{"compound": "Cmcm Zr3AlN(001) on P63/mmc C(0001)", "method": "ML-r²SCAN+rVV10", "remark": "this method failed a lab check", "work of separation [J/m²]": 1.06}